Calculated results with some random noise added

approximate HSE06 hybrid DFT run on alpha-Al2O3 (R-3c), Ga on Al's site next to Y on Al's site (remark: some electrons of Ga_Al(-2) may be the host's own) finished: binding energy (positive if they attract) (Ga_Al(-2) + Y_Al(0) → Ga_Al–Y_Al(-2)) = 0.77 eV
approximate HSE06 hybrid DFT run on 3C-silicon carbide, complex formed by a H interstitial and an Al-on-Si substitution finished: binding energy (positive if they attract) (Al_Si(-1) + H_i(+1) → Al_Si–H_i(0)) = 1.26 eV
approximate HSE06 hybrid DFT run on HfO2 (Pca21), C on O's site next to interstitial H finished: binding energy (positive if they attract) (C_O(0) + H_i(+1) → C_O–H_i(+1)) = 1.63 eV
approximate HSE06 hybrid DFT run on wurtzite aluminum nitride, complex formed by a Sc-on-Al substitution and a B-on-Al substitution finished: binding energy (positive if they attract) (B_Al(0) + Sc_Al(0) → B_Al–Sc_Al(0)) = -0.06 eV